Machine-learning estimates, not calculations

compound & case & theory & remark & transition level above valence band (+1/-1) [eV] \\
\hline
monoclinic HfO2 & nearest-neighbor pair of a C_i interstitial and a fluorine atom occupying an oxygen site & surrogate HSE06 & shallow levels aren't counted & 3.25 \\